Estimates, from a fitted model

# ML-estimated melting point [K]; ML-estimated compression modulus [GPa]; ML-estimated highest optical phonon frequency [cm⁻¹]; ML-estimated Debye temperature [kelvin]
Fe$_2$Sr | 1184 60 250 245
Si2H2S3 | 472 11.0 2200 243
InSc | 1607 67 200 264
Y4Zn5S11 | 1548 65 380 313
Na4Mg2TaBr5Cl8 | 720 18.0 360 181
MnCaN$_2$ | 1636 129 740 559
Ga$_2$BaSiSe$_6$ | 1228 39.5 450 220
ZnRbBr$_3$ | 646 13.5 230 132